{"formula": "YIn on CdSe(10-10)", "xc": "ML-r²SCAN", "γ_int [J m⁻²]": -1.56}
{"formula": "YCuS₂(001) [Pnma] grown on SrIn₂P₂(0001) [P6₃/mmc]", "xc": "ML-r2SCAN+rVV10", "remark": "this method failed a lab check", "interfacial work of separation [J m⁻²]": 0.90}